Output of a DFT surrogate for possibly hypothetical materials (not simulated directly).

We ran ML-r2SCAN on Ho in contact with c-BN(001) and found that its interfacial energy is 0.8 J/m^2.
We ran ML-r2SCAN on Ti3Ga in contact with AlN(0001) and found that its interfacial energy is 1.0 J/m^2.
When Rh in contact with 4H-SiC(0001) is calculated with ML-r2SCAN, the interfacial energy is -0.6 J/m^2.
When Nb3Pb in contact with GaAs(001) is calculated with ML-r2SCAN, the interfacial energy is 0.4 J/m^2.
When ZrOs in contact with ZnS(001) is calculated with ML-r2SCAN, the interfacial energy is 0.3 J/m^2.
When LaZn4 in contact with InAs(110) is calculated with ML-r2SCAN, the interfacial energy is -0.2 J/m^2.
We ran ML-r2SCAN on Mg5Ga2 in contact with AlSb(110) and found that its interfacial energy is 0.4 J/m^2.
When ErZn12 in contact with CdZnTe2(001) is calculated with ML-r2SCAN, the interfacial energy is 0.6 J/m^2.